Estimated by a model fitted to DFT

estimated r2SCAN+rVV10 run on P4/mbm YB4(001) on Pm-3m LiTl(100) finished: work of separation W_sep = 3.33 J m⁻²
estimated r2SCAN+rVV10 run on cubic TiRe (111)/tetragonal Ir3Si (001) stack finished: work of separation W_sep = 5.75 J m⁻²
estimated r2SCAN+rVV10 run on cubic Li (110)/cubic BN (111)A stack (remark: this method failed a lab check: work of separation) finished: work of separation W_sep = 2.27 J m⁻²
estimated r2SCAN+rVV10 run on cubic Cr (110)/hexagonal CdSe (11-20) stack (remark: this method failed a lab check: work of separation) finished: work of separation W_sep = 1.79 J m⁻²